{"formula": "Cr3CuF6", "sg": "R-3m", "xc": "ML-r2SCAN", "m_h [mₑ]": 10}
{"formula": "La4Si2PO8Cl", "sg": "P2_1", "xc": "ML-r²SCAN+rVV10", "m_h [mₑ]": 2.9}
{"formula": "CsInCl3", "sg": "P-3", "xc": "ML-r²SCAN+rVV10", "m_h [mₑ]": 2.7}
{"formula": "LiAl(NH2)4", "sg": "P21/c", "xc": "ML-r2SCAN", "m_h [mₑ]": 7}
{"formula": "BaSn2O2(OH)2", "sg": "P2_1/m", "xc": "ML-r²SCAN+rVV10", "m_h [mₑ]": 1.4}
{"formula": "CsMg3VGa2O7", "sg": "Pnma", "xc": "ML-r2SCAN", "m_h [mₑ]": 7}
{"formula": "La2PbAt2", "sg": "P-3m1", "xc": "ML-r²SCAN+rVV10", "m_h [mₑ]": 1.2}
{"formula": "Ca2Nb2O7", "sg": "C2/m", "xc": "ML-r2SCAN", "m_h [mₑ]": 3.1}
{"formula": "SrGa2Br8", "sg": "C2/m", "xc": "ML-r²SCAN+U+rVV10", "m_h [mₑ]": 4}
{"formula": "Ca4MgNi3Si8S24", "sg": "C2", "xc": "ML-r²SCAN+U", "m_h [mₑ]": 6}
{"formula": "Cu3MnV4O14", "sg": "P1", "xc": "ML-r²SCAN+U", "m_h [mₑ]": 11}
{"formula": "KF3", "sg": "P2_12_12_1", "xc": "ML-r2SCAN", "m_h [mₑ]": 17}
{"formula": "Rb2NaLi3As2", "sg": "C2", "xc": "ML-r²SCAN+rVV10", "m_h [mₑ]": 1.3}
{"formula": "CaZn6GeSe4F6", "sg": "C2/m", "xc": "ML-r²SCAN+rVV10", "m_h [mₑ]": 0.9}
{"formula": "CoVO2", "sg": "Fd-3m", "xc": "ML-r²SCAN+U", "m_h [mₑ]": 4}
{"formula": "BaNaAcPb2S7", "sg": "P-4m2", "xc": "ML-r²SCAN+rVV10", "m_h [mₑ]": 1.1}
{"formula": "Tl3Al2Cl9", "sg": "P-3m1", "xc": "ML-r²SCAN+U+rVV10", "m_h [mₑ]": 2.0}
{"formula": "BaRh2P2", "sg": "P3221", "xc": "ML-r2SCAN", "m_h [mₑ]": 0.7}
{"formula": "Al(NO3)(OH)2", "sg": "P2_1", "xc": "ML-r²SCAN+rVV10", "m_h [mₑ]": 8}
{"formula": "Sr4ZnO5", "sg": "Pnma", "xc": "ML-r2SCAN", "m_h [mₑ]": 2.8}
{"formula": "MgCoFe2Mo2O8", "sg": "C2/m", "xc": "ML-r²SCAN+U", "m_h [mₑ]": 7}
{"formula": "InAgF4", "sg": "C2/c", "xc": "ML-r²SCAN+rVV10", "m_h [mₑ]": 10}
{"formula": "Mn2Zn5In4Te13", "sg": "C2", "xc": "ML-r²SCAN+rVV10", "m_h [mₑ]": 0.8}
{"formula": "CsMn2V2O7Cl", "sg": "Pma2", "xc": "ML-r2SCAN", "m_h [mₑ]": 12}
{"formula": "C2H5NiN2O5", "sg": "P-1", "xc": "ML-r²SCAN+rVV10", "m_h [mₑ]": 12}
{"formula": "Ca6Nb3O14", "sg": "P3", "xc": "ML-HSE06", "m_h [mₑ]": 14}
{"formula": "CdPt(PO4)2", "sg": "C2/m", "xc": "ML-r2SCAN", "m_h [mₑ]": 2.5}
{"formula": "β′-LZP", "xc": "ML-r2SCAN", "m_h [mₑ]": 8}
{"formula": "Mn5CrBiS6O29", "sg": "P-1", "xc": "ML-r²SCAN+U", "m_h [mₑ]": 8}
{"formula": "Ba3La6Y2Mg3Se18", "sg": "P321", "xc": "ML-r²SCAN+rVV10", "m_h [mₑ]": 1.2}
{"formula": "Na7LiCo2F14", "sg": "P2", "xc": "ML-r²SCAN+U", "m_h [mₑ]": 47}
{"formula": "MgCrCoNiSe4O16", "sg": "P-1", "xc": "ML-r²SCAN+U", "m_h [mₑ]": 19}